Estimates for ideal, clean interfaces

compound, functional, remark, work of separation W_sep [J/m²]
AlAs(111)A [F-43m]/Na2S(111) [Fm-3m] interface, ML-estimated r²SCAN+rVV10, -, 0.6
Ca3SnO(110) [Pm-3m]/GeO2(110) [P4_2/mnm] interface, ML-estimated r²SCAN+rVV10, -, 1.34
PdCoO2(01-12) [R-3m]/Cu2ZnGeSe4(101) [I-42m] interface, ML-estimated r²SCAN+rVV10, this method failed a lab check: work of separation, 1.24
Fm-3m NiO(100) on I4/mmm Rb2HgO2(110), ML-estimated r²SCAN+rVV10, -, 0.68
Ta5N6(0001) [P6_3/mcm]/Co(0001) [P6_3/mmc] interface, ML-estimated r²SCAN+rVV10, -, 3.06
VNi3(001) [I4/mmm]/Ac(100) [Fm-3m] interface, ML-estimated r²SCAN+rVV10, -, 2.87
ThP(100) [Fm-3m]/BaNb7O9(001) [P4/mmm] interface, ML-estimated r²SCAN+rVV10, -, 1.99
Pbcn BiVO4(010) on P42/nmc HfO2(001), ML-estimated r²SCAN+rVV10, -, 1.5
R-3 ZnSnF6(11-20) on I4/mmm Sr4As2O(101), ML-estimated r²SCAN+rVV10, -, 1.46
LaCuO3(01-12) [R-3c]/Nb3Au(100) [Pm-3n] interface, ML-estimated r²SCAN+rVV10, -, 7.54
Pnma PtGe(101) on Fm-3m Pd(100), ML-estimated r²SCAN+rVV10, -, 3.5
Tm(0001) [P6_3/mmc]/Y2GeO5(20-1) [C2/c] interface, ML-estimated r²SCAN+rVV10, this method failed a lab check: work of separation, 2.41